Approximate values from a learned model for real and hypothetical materials (not simulated directly).

ML-DFT-r2SCAN predicts that the (10-11) surface of Be2RhRuO6 in R-3 (from the bulk band edges) has an IP of 6.08 eV.
ML-DFT-HSE06 predicts that the (01-1) surface of CrH16N8O2Br2 in P-1 (from the bulk band edges) has an IP of 5.97 eV.
ML-DFT-HSE06 predicts that the (110) surface of RbGeN in Pnma (from the bulk band edges) has an IP of 3.20 eV.
ML-DFT-HSE06 gives the half-Heusler LiBeAs (110) surface (from the bulk band edges) an IP of 4.26 eV.